Learned estimates of DFT results for materials that may not exist:

crystal  symmetry  system  functional  IP [eV]
RhGeSe(102̄) surface  P2₁  -  ML-r²SCAN  5.16
Be4NbVN6  P1  (1-10) surface  ML-r²SCAN  5.48
Rb₃TaO₄(213̄0) surface  P6₃mc  -  ML-r²SCAN  4.00
Na₄MoO₅(010) surface  P1̄  -  ML-r2SCAN+U  4.46
CdGa₂₀P₂₀S(0001) surface  P3  -  ML-r²SCAN  5.40
Sr₃ScSbN₂(121) surface  Pnma  -  ML-r2SCAN+rVV10  2.46
CaHfO₃(121) surface  Pnma  -  ML-r2SCAN+U  6.29
CaBaF₄(010) surface  Cmc2₁  -  ML-r2SCAN+rVV10  8.23